Surrogate-model predictions

compound  functional  remark  work of separation [J/m²]
Pnma Ni2Ge(001) on I4/m Ti5Te4(100)  ML-predicted r²SCAN+rVV10  -  1.54
yttrium orthoaluminate (100)–barium(110) interface  ML-predicted r²SCAN+rVV10  this method failed a lab check: a work of adhesion's change between two substrates  0.94
Im-3m Fe(110) on P-6m2 MoP(0001)  ML-predicted r²SCAN+rVV10  -  5.15
yttrium orthoaluminate (010)–scandium(0001) interface  ML-predicted r²SCAN+rVV10  this method failed a lab check: a work of adhesion's change between two substrates  3.56
P21/c LaVO4(001) on P-3m1 Ho2O2Se(0001)  ML-predicted r²SCAN+rVV10  -  1.06
tungsten carbide (112̄0)/LaNi₂(100) junction  ML-predicted r²SCAN+rVV10  -  3.79
R-3c InF3(0001) on Fd-3m C(111)  ML-predicted r²SCAN+rVV10  -  1.11
FeNi₃(110)/cubic lead titanate (110) junction  ML-predicted r²SCAN+rVV10  this method failed a lab check: work of separation  1.88